Predictions of a model fitted to DFT for materials that may not exist (not calculations):

Calculations on Cs2KCa6Ta9O30 in R-3m with ML-r²SCAN yield a CBM effective mass of 0.71 m₀.
Calculations on the (110) surface of CaAs7PbI in Cmce with ML-r²SCAN yield an IP of 4.93 eV.
Calculations on LuMg2TlSn2F18 in Cc with ML-r²SCAN yield a B_0 of 40.9 GPa.
Calculations on YCo2GeP in I4mm with ML-r²SCAN yield an elastic shear modulus of 92 GPa.